{"formula": "Nb2GaP3Pt6", "sg": "P42/mnm", "xc": "ML-r2SCAN meta-GGA", "plasma energy [eV]": 3.05}
{"formula": "R-3m RbTbSe2(10-14) on I4/mmm SnF4(001), fit 2", "xc": "ML-r2SCAN+rVV10", "remark": "this method failed a lab check", "work of separation (WoS) [J/m2]": 0.47}
{"formula": "Pd", "sg": "P6₃/mmc, #194", "case": "dilute solid solution of iridium", "xc": "ML-r2SCAN meta-GGA", "ΔH_sol (elemental solute reference) [eV]": 0.34}
{"formula": "amorphous Hf58Ti18Al17Sc7 oxide", "xc": "ML-r2SCAN meta-GGA", "remark": "a learned potential made the glass", "low-frequency dielectric constant": 18.9}
{"formula": "48.4Ga₂O₃–38.7SiO₂–12.9Al₂O₃ glass (mol%)", "xc": "ML-r2SCAN+rVV10", "remark": "a learned potential made the glass", "E_form [eV per atom]": -2.41}
{"formula": "Cs3PS4", "sg": "P63", "xc": "ML-r2SCAN meta-GGA", "conduction-band effective mass [mₑ]": 1.14}
{"formula": "CaMg(CO3)2", "sg": "R-3", "case": "Pr on Ca's site, in the growth that favours it most", "xc": "ML-r2SCAN with HSE06 band edges", "remark": "further charges may be stable", "formation energy for EF in the middle of the band gap [eV]": 0.68}
{"formula": "ScRu₂CP", "sg": "Cmcm, #63", "xc": "ML-r2SCAN meta-GGA", "bulk modulus [GPa]": 217}
{"formula": "63.9Ga₂O₃–36.1GeO₂ glass (mol%)", "xc": "ML-r2SCAN+rVV10", "remark": "a learned potential made the glass", "Young's modulus [GPa]": 104}
{"formula": "Li₂ZrCdO₄", "sg": "P2/m, #10", "xc": "ML-r2SCAN meta-GGA", "hole effective mass [mₑ]": 1.52}
{"formula": "BaAs₂F₈", "sg": "C2/m, #12", "xc": "ML-HSE06 hybrid DFT", "electronic contribution to the dielectric constant": 2.43}
{"formula": "75HfO₂–13ZrO₂–12SrO glass (mol%)", "xc": "ML-r2SCAN meta-GGA", "remark": "a learned potential made the glass", "low-frequency dielectric constant": 18.6}